Machine-learning estimates, not calculations

Within ML-HSE, the Ni-Na pair (Ni(Al)–Na(i)) in wurtzite aluminium nitride (P6_3mc) (remark: shallow levels aren't counted) is found to have a (0/-) defect level above the top of the valence band of 4.26 eV.
Within ML-HSE, the Be-Cu pair (Be(Si)–Cu(Si)) in sinoite (disilicon dinitride oxide) (remark: shallow levels aren't counted) is found to have a (-/2-) defect level above the top of the valence band of 1.88 eV.
The Ca-Cl pair (Ca(Ga)–Cl(i)) in wurtzite gallium mononitride (P6_3mc) was studied in surrogate HSE (remark: shallow levels aren't counted), where its (-/2-) defect level above the top of the valence band equals 2.95 eV.
Within surrogate HSE, the Te-vacancy pair (Te(O)–V(O)) in B4 zinc monoxide (remark: shallow levels aren't counted) is found to have a (2+/0) defect level above the top of the valence band of 1.63 eV.
The B-Na pair (B(Ga)–Na(In)) in indium gallium zinc oxide (InGaZnO4) (P2/m) (ordered alloy) was studied in ML-HSE (remark: shallow levels aren't counted), where its (+/0) defect level above the top of the valence band equals 0.36 eV.
The In-O pair (In(C)–O(Si)) in 4H-carborundum was studied in ML-estimated HSE (remark: shallow levels aren't counted), where its (2+/+) defect level above the top of the valence band equals 0.42 eV.
Within ML-predicted HSE, Mg on B's site next to Zr on B's site in BN (F-43m) (remark: shallow levels aren't counted) is found to have a (-/2-) defect level above the top of the valence band of 5.58 eV.
Fe on In's site next to a vacancy of In in zinc-blende InP (F-43m) was studied in ML-predicted HSE (remark: shallow levels aren't counted), where its (0/-) defect level above the top of the valence band equals 0.62 eV.
Ti on Zr's site next to Zn on Zr's site in monoclinic ZrO2 (P21/c) was studied in ML-predicted HSE (remark: shallow levels aren't counted), where its (3+/2+) defect level above the top of the valence band equals 0.15 eV.
Within surrogate HSE, the Sn-Zr pair (Sn(Ga)–Zr(Ga)) in zinc-blende gallium monoarsenide (remark: shallow levels aren't counted) is found to have a (2+/0) defect level above the top of the valence band of 1.34 eV.
Within ML-HSE, Ga on La's site next to N on O's site in rhombohedral LaAlO3 (R-3c) (remark: shallow levels aren't counted) is found to have a (0/-) defect level above the top of the valence band of 1.89 eV.
Within estimated HSE, the B-O pair (B(Sc)–O(Sc)) in cubic scandium sesquioxide (remark: shallow levels aren't counted) is found to have a (3+/2+) defect level above the top of the valence band of 0.38 eV.
Within ML-HSE, the Hf-Na pair (Hf(La)–Na(La)) in hexagonal lanthanum sesquioxide (P-3m1) (remark: shallow levels aren't counted) is found to have a (-/2-) defect level above the top of the valence band of 5.04 eV.
Within surrogate HSE, interstitial C next to interstitial K in α-quartz SiO2 (P3221) (remark: shallow levels aren't counted) is found to have a (+/0) defect level above the top of the valence band of 4.17 eV.
The Ca-O pair (Ca(Mo)–O(i)) in 2H-moly disulfide (P6_3/mmc) was studied in ML-estimated HSE (remark: shallow levels aren't counted), where its (0/-) defect level above the top of the valence band equals 0.49 eV.
Within ML-estimated HSE, the As-Cd pair (As(S)–Cd(W)) in 2H-tungsten(IV) sulfide (remark: shallow levels aren't counted) is found to have a (0/-) defect level above the top of the valence band of 0.45 eV.
K on Ti's site next to Sc on Ti's site in rutile TiO2 was studied in ML-estimated HSE (remark: shallow levels aren't counted), where its (+/0) defect level above the top of the valence band equals 0.4 eV.
Within estimated HSE, the Mo-Ti pair (Mo(Hf)–Ti(Hf)) in monoclinic hafnium(IV) oxide (P2_1/c) (remark: shallow levels aren't counted) is found to have a (-/2-) defect level above the top of the valence band of 4.77 eV.
The Fe-Be pair (Fe(Si)–Be(i)) in zircon (ZrSiO4) was studied in estimated HSE (remark: shallow levels aren't counted), where its (2+/+) defect level above the top of the valence band equals 0.75 eV.
The Ge-P pair (Ge(Sn)–P(O)) in rutile tin(IV) oxide was studied in surrogate HSE (remark: shallow levels aren't counted), where its (3+/+) defect level above the top of the valence band equals 1.75 eV.
Within estimated HSE, the Zn-Cl pair (Zn(Ge)–Cl(i)) in rutile germanium(IV) oxide (remark: shallow levels aren't counted) is found to have a (+/0) defect level above the top of the valence band of 0.61 eV.
Within surrogate HSE, N on O's site next to Si on O's site in bixbyite In2O3 (Ia-3) (remark: shallow levels aren't counted) is found to have a (3+/+) defect level above the top of the valence band of 2.32 eV.
Within ML-HSE, Se on Si's site next to interstitial Mn in diamond cubic Si (Fd-3m) (remark: shallow levels aren't counted) is found to have a (2+/+) defect level above the top of the valence band of 0.18 eV.
The Sn-vacancy pair (Sn(Al)–V(O)) in sapphire (aluminum(III) oxide) was studied in ML-estimated HSE (remark: shallow levels aren't counted), where its (0/-) defect level above the top of the valence band equals 6.2 eV.
Within estimated HSE, the Al-Ba pair (Al(Ce)–Ba(Ce)) in cubic ceric oxide (remark: shallow levels aren't counted) is found to have a (-/2-) defect level above the top of the valence band of 1.47 eV.
The In-vacancy pair (In(W)–V(W)) in 2H-tungsten(IV) selenide was studied in ML-predicted HSE (remark: shallow levels aren't counted), where its (0/-) defect level above the top of the valence band equals 0.43 eV.
The Zn-H pair (Zn(Hf)–H(i)) in ordered Hf0.5Zr0.5O2 (Pc) (ordered alloy) was studied in ML-predicted HSE (remark: shallow levels aren't counted), where its (+/-) defect level above the top of the valence band equals 0.94 eV.
Within ML-HSE, a vacancy of Si next to interstitial Na in zinc-blende SiGe (F-43m) (an ordered alloy) (remark: shallow levels aren't counted) is found to have a (0/-) defect level above the top of the valence band of 0.39 eV.
Within ML-predicted HSE, the vacancy-Cu pair (V(Al)–Cu(i)) in zinc-blende aluminium arsenide (remark: shallow levels aren't counted) is found to have a (0/-) defect level above the top of the valence band of 0.69 eV.